Values estimated by a neural network (not calculations):

ML-r2SCAN+rVV10 run on ZTO glass (Sn:Zn = 56:44) (remark: a learned potential made the glass) finished: Young's modulus = 118 GPa